Estimates for ideal, clean interfaces

At the ML-r2SCAN+rVV10 level, a film of Ce (001) on zinc blende-type BN (110) (remark: this method failed its lab check) shows an ideal work of separation (W_sep) of 1.86 J m⁻².

At the ML-r2SCAN+rVV10 level, Ga (001) [Cmce] on top of LaZn (110) [Pm-3m] shows a separation work of 2.21 J m⁻².

According to ML-r2SCAN+rVV10, TiW (100) [Fd-3m] [bcc (100)] on top of NiSi2 (111) [Fm-3m] has a separation work of 4.24 J m⁻².

According to ML-r2SCAN+rVV10, HoTl (100) [Pm-3m] on top of Al (100) [Fm-3m] has a separation work of 2.32 J m⁻².

According to ML-r2SCAN+rVV10, K2PtS2 (011) [Immm] on top of BaMgF4 (010) [Cmc2_1] has a separation work of 0.61 J m⁻².

According to ML-r2SCAN+rVV10, a film of Pb (111) on YB2 (10−11) (remark: this method has passed no lab check, and failed one on pairs that react) has an ideal work of separation (W_sep) of 1.59 J m⁻².

At the ML-r2SCAN+rVV10 level, VB2 (10-12) [P6/mmm] on top of TiAl3 (001) [I4/mmm] shows a separation work of 4.07 J m⁻².

According to ML-r2SCAN+rVV10, TiB2 (10-12) [P6/mmm] on top of Mo3B2 (100) [P4/mbm] has a separation work of 4.95 J m⁻².

According to ML-r2SCAN+rVV10, a film of La (001) on ScB2 (10−11) (remark: this method has passed no lab check, and failed one on pairs that react) has an ideal work of separation (W_sep) of 2.18 J m⁻².

According to ML-r2SCAN+rVV10, Ta2C (10-10) [P-3m1] on top of As (0001) [R-3m] has a separation work of 3.16 J m⁻².

According to ML-r2SCAN+rVV10, I4/m Zr5Te4(110) on P63/mmc Ti(10-10) has a separation work of 2.21 J m⁻².

According to ML-r2SCAN+rVV10, LuMg (110) [Pm-3m] on top of Ti (0001) [P6_3/mmc] has a separation work of 3.15 J m⁻².